Compound & Symmetry & Functional & Remark & Predicted band gap [eV] \\
\hline
ZnCo2Si & P-6 & ML-r²SCAN & - & 0.0 \\
tetragonal RbAl3H4 & I4/mmm & ML-r2SCAN+rVV10 & - & 0.2 \\
hexagonal La3Ni2Pt13 & P6/mmm & ML-r²SCAN & - & 0.0 \\
monoclinic CdFeCoO4 & C2/c & ML-r2SCAN+rVV10 & - & 1.0 \\
monoclinic Nb6VY2 & C2/m & ML-r²SCAN & - & 0.0 \\
monoclinic Mn7Ag2Hg12Pt & C2/m & ML-r²SCAN & - & 0.0 \\
SmSb3Se6 & P21/m & ML-r2SCAN+rVV10 & 4f levels left out & 0.8 \\
monoclinic CPt3P5 & P21/c & ML-r2SCAN+rVV10 & - & 0.0 \\